# Learned estimates of DFT results for possibly hypothetical materials

Q: What does ML-r2SCAN give for the Nb-Pt-Au compound Nb$_{6}$PtAu (space group Pm$\bar{3}$, No. 200)?
A: The absorptance averaged over the solar spectrum in the opaque limit is 32.1 %.

Task: estimate the ML-r2SCAN result for the Mo-Sc-Co compound MoScCo$_{4}$ (space group F$\bar{4}$3m, No. 216).
Answer: absorptance averaged over the solar spectrum in the opaque limit 35.8 %

Task: estimate the ML-r2SCAN result for Ti2Pd3 (space group C2/m).
Answer: absorptance averaged over the solar spectrum in the opaque limit 45.1 %

Task: estimate the ML-r2SCAN result for yttrium copper germanide (Y$_{3}$Cu$_{2}$Ge$_{2}$) (space group C2/m, No. 12).
Answer: absorptance averaged over the solar spectrum in the opaque limit 49.7 %

Q: What does ML-r2SCAN give for BiGe$_{2}$O$_{8}$Zr (space group I$\bar{4}$m2, No. 119)?
A: The absorptance averaged over the solar spectrum in the opaque limit is 76.0 %.

Task: estimate the ML-r2SCAN result for the Ta-Pd-Cu compound TaPd$_{6}$Cu$_{5}$ (space group Cmmm, No. 65).
Answer: absorptance averaged over the solar spectrum in the opaque limit 37.9 %

Task: estimate the ML-r2SCAN+rVV10 result for the Sr-Pt-Sn-Bi compound SrPt$_{2}$SnBi (space group Imm2, No. 44).
Answer: absorptance averaged over the solar spectrum in the opaque limit 42.2 %

Q: What does ML-r2SCAN give for the Hf-Ni-Ir-Al compound Hf$_{3}$NiIr$_{2}$Al$_{3}$ (space group P$\bar{6}$2m, No. 189)?
A: The absorptance averaged over the solar spectrum in the opaque limit is 44.2 %.

Task: estimate the ML-r2SCAN result for CaAgPdGa2 (space group P4/nmm).
Answer: absorptance averaged over the solar spectrum in the opaque limit 24.7 %

Task: estimate the ML-r2SCAN result for TiNbB4 (space group Immm).
Answer: absorptance averaged over the solar spectrum in the opaque limit 36.2 %

Q: What does ML-r2SCAN give for CN$_{26}$Nb$_{24}$O$_{2}$Th$_{3}$ (space group P$\bar{1}$, No. 2)?
A: The absorptance averaged over the solar spectrum in the opaque limit is 41.5 %.

Task: estimate the ML-r2SCAN result for the Au-Ti-Zn compound Au$_{2}$TiZn (space group Fm$\bar{3}$m, No. 225).
Answer: absorptance averaged over the solar spectrum in the opaque limit 46.3 %

Task: estimate the ML-r2SCAN result for the Mg-Au-Bi compound MgAu$_{5}$Bi (space group P4/mmm, No. 123).
Answer: absorptance averaged over the solar spectrum in the opaque limit 21.3 %

Task: estimate the ML-r2SCAN result for the Mg-Ga compound Mg$_{13}$Ga$_{16}$ (space group I$\bar{4}$3m, No. 217).
Answer: absorptance averaged over the solar spectrum in the opaque limit 17.9 %

Q: What does ML-r2SCAN give for the Mg-Ta-Nb-Al compound MgTa$_{4}$NbAl$_{2}$ (space group Cmmm, No. 65)?
A: The absorptance averaged over the solar spectrum in the opaque limit is 40.2 %.

Task: estimate the ML-r2SCAN result for Ag$_{5}$LiO$_{8}$S (space group C2/m, No. 12).
Answer: absorptance averaged over the solar spectrum in the opaque limit 71.9 %

Q: What does ML-r2SCAN give for lanthanum platinum silicide (La$_{3}$Pt$_{3}$Si$_{7}$) (space group Amm2, No. 38)?
A: The absorptance averaged over the solar spectrum in the opaque limit is 44.2 %.

Task: estimate the ML-r2SCAN result for Al$_{3}$B$_{14}$Be$_{19}$C$_{9}$Zr$_{9}$ (space group C2/m, No. 12).
Answer: absorptance averaged over the solar spectrum in the opaque limit 50.6 %

Q: What does ML-r2SCAN give for orthorhombic Nb₃CuB₄ (space group Pmmm)?
A: The absorptance averaged over the solar spectrum in the opaque limit is 44.0 %.

Task: estimate the ML-r2SCAN+rVV10 result for the Ir-Ba compound IrBa$_{2}$ (space group P2$_{1}$/c, No. 14).
Answer: absorptance averaged over the solar spectrum in the opaque limit 56.9 %

Task: estimate the ML-r2SCAN result for calcium palladium gallium arsenide (CaPd$_{2}$GaAs) (space group P4/nmm, No. 129).
Answer: absorptance averaged over the solar spectrum in the opaque limit 35.1 %

Task: estimate the ML-r2SCAN result for AsSbSn$_{2}$Y$_{2}$ (space group I4mm, No. 107).
Answer: absorptance averaged over the solar spectrum in the opaque limit 43.2 %

Task: estimate the ML-r2SCAN result for the Mg-Ir-Sn compound MgIrSn$_{4}$ (space group I4/mcm, No. 140).
Answer: absorptance averaged over the solar spectrum in the opaque limit 40.0 %

Task: estimate the ML-r2SCAN result for the Ti-Pd-Au compound Ti$_{2}$PdAu$_{2}$ (space group P4/nmm, No. 129).
Answer: absorptance averaged over the solar spectrum in the opaque limit 45.9 %

Q: What does ML-r2SCAN give for the Sr-Cu-In compound SrCu$_{3}$In$_{3}$ (space group Pmmn, No. 59)?
A: The absorptance averaged over the solar spectrum in the opaque limit is 30.1 %.

Q: What does ML-r2SCAN give for Al4Cu15Rh5Au24 (space group R3m)?
A: The absorptance averaged over the solar spectrum in the opaque limit is 30.6 %.

Q: What does ML-r2SCAN give for the Ca-Cu-Al compound Ca$_{2}$Cu$_{7}$Al$_{3}$ (space group P2/m, No. 10)?
A: The absorptance averaged over the solar spectrum in the opaque limit is 25.8 %.

Q: What does ML-r2SCAN give for the Ag-Ga-Zn compound Ag$_{2}$Ga$_{4}$Zn$_{3}$ (space group Pmmn, No. 59)?
A: The absorptance averaged over the solar spectrum in the opaque limit is 19.9 %.

Task: estimate the ML-r2SCAN result for samarium zirconium scandium carbide (SmZr$_{10}$ScC$_{12}$) (space group C2, No. 5).
Answer: absorptance averaged over the solar spectrum in the opaque limit 51.9 %

Task: estimate the ML-r2SCAN result for the Zr-Rh-Mg compound ZrRh$_{5}$Mg$_{4}$ (space group P4/mmm, No. 123).
Answer: absorptance averaged over the solar spectrum in the opaque limit 37.6 %

Q: What does ML-r2SCAN give for the Ti-Ga-Al compound TiGaAl$_{2}$ (space group I4/mmm, No. 139)?
A: The absorptance averaged over the solar spectrum in the opaque limit is 46.8 %.

Task: estimate the ML-r2SCAN result for yttrium indium germanide (Y$_{2}$InGe$_{2}$) (space group P4/mbm, No. 127).
Answer: absorptance averaged over the solar spectrum in the opaque limit 44.0 %